ML estimates for real and hypothetical materials.

When CaB₂S₄ (Pbcn) (300 K) is calculated with ML-r2SCAN, the lattice thermal conductivity is 2.48 W m-1 K-1.
We ran ML-r2SCAN on BeGeP2 (P-4m2) and found that its hole Fröhlich coupling constant is 0.102.
We ran ML-r2SCAN on Te₂MnY₃Ge₃ (Imm2) and found that its magnetic energy difference ΔE = E_other − E_FM (lowest-energy other order) is -32 meV per magnetic atom.
When Hf₂Pt₂GaSb (I-42d) is calculated with ML-r2SCAN, the estimated V(dE_g/dV) is -1.61 eV.
We ran ML-r2SCAN on Sr2La3Al26Ni18 (P-62m) and found that its average imaginary part of the interband relative permittivity (800–2500 nm) is 41.5.
When HfRuPtAl (I-4m2) is calculated with ML-r2SCAN, the hyperbolic window width is 1.044 eV.
When chalcopyrite BeSiP₂ is calculated with ML-r2SCAN, the absolute value of the hydrostatic piezoelectric charge coefficient is 0.01 pC/N.
We ran ML-r2SCAN on Fe₅Al₄ (C2/m) and found that its electrical resistivity times electron mean free path (ρ·λ) for transport along the best axis is 12.1 ×10⁻¹⁶ Ω m².
When Ba₂TiGeO₆ (R-3) is calculated with ML-r2SCAN+U, the vib. free energy (1000 K) is -241 meV/atom.
When LaPO₄ (001) covered by TiN (001) is calculated with ML-r2SCAN+rVV10 (remark: this method failed a lab check), the W_adh (upper limit 2 × metal surface energy) is 0.82 J/m2.
When C₈H₃Cl₃N₂O₂ (P-1) is calculated with ML-r2SCAN+rVV10 shifted to the HSE06 gap, the birefringence at a wavelength of 589 nm is 0.65.
We ran ML-r2SCAN + spin-orbit coupling on In13H13F3O6 (P-1) and found that its conduction band spin-splitting energy is 0.0 meV.
We ran ML-r2SCAN+rVV10 with HSE06 band edges on I on S's site in BaZrS3 (Pnma) (in the growth that favours it most) (remark: further charges may be stable) and found that its formation energy at the VBM for charge state +1 is -0.55 eV.
When Ca₄Sc₇HfZr₄SbS₂₃ (P1) is calculated with ML-r2SCAN+rVV10, the cohesive energy E_c is 5.58 eV atom⁻¹.
When Y₂Fe₄AlGe₃ (P-4m2) is calculated with ML-r2SCAN, the worst-axis ρ_0λ is 31.4 ×10⁻¹⁶ Ω m².
We ran ML-r2SCAN on CeRhF5 (C2/c) and found that its stiffness coefficient c12 is 22 GPa.
We ran ML-r2SCAN on Mg₃Rh₄Pt (P4/mmm) and found that its interband imaginary permittivity ε″ at 2 eV is 18.7.
When HfCrO(PO₄)₂ (Pnma) is calculated with ML-r2SCAN+U, the spacing between the uppermost valence band and the next one of like spin is 0.000 eV.
We ran ML-r2SCAN on InScN₂ (P4/mmm) and found that its m_h (∥ ab) is 0.47 mₑ.
When Cu₆Sn₆WO₂₄ (C2/c) is calculated with ML-HSE06, on the structure from r2SCAN+U, of the electrons alone, at long wavelengths, the Δn is 0.327.
When Sr₆ZnGaSi₂ (Cmm2) is calculated with ML-r2SCAN, the electrical resistivity times electron mean free path (ρ·λ) for transport along the best axis is 42.8 ×10⁻¹⁶ Ω m².
When amorphous C46B35N19 at 2.727 g/cm³ is calculated with ML-r2SCAN+rVV10 (remark: a learned potential made the glass; the potential biases the coordination), the average CN is 3.5.
We ran ML-r2SCAN+rVV10 on Li₃In₂Ag₃RuCl₁₁ (Pna2₁) and found that its estimated smallest direct gap including spin–orbit coupling (SOC) is 0.67 eV.
When BaBiCuCoO₅ (P4mm) is calculated with ML-r2SCAN, the T_ord (mean field) is 772 K.
We ran ML-r2SCAN on Zr₆Zn₇Fe₂Sn₂ (Cm) and found that its cohesive energy E_c is 3.82 eV atom⁻¹.
We ran ML-r2SCAN on ZnNiAs₂ (R-3m) and found that its estimated SOC-corrected band gap is 0.00 eV.
When Si₄Ge₃Rh₈ (I4/m) is calculated with ML-r2SCAN, the worst-axis ρ_0λ is 39.8 ×10⁻¹⁶ Ω m².
We ran ML-r2SCAN and HSE06 on Li3Ta4O12 (P1) and found that its largest squared thickness coupling factor is 16.87 %.
When Se6PdF12 (P-6m2) is calculated with ML-r2SCAN, the stiffness coefficient c13 is 12 GPa.
When SiRuPt₆Pb (P6₃mc) is calculated with ML-r2SCAN, the interband imaginary permittivity ε″ at 0.75 eV is 68.
We ran ML-r2SCAN on KRaGdMoO₆ (F-43m) and found that its electron DOS effective mass is 1.51 mₑ.
We ran ML-r2SCAN on Fe₃Co₅ (Cmmm) and found that its ρ_0 × λ is 8.0 ×10⁻¹⁶ Ω m².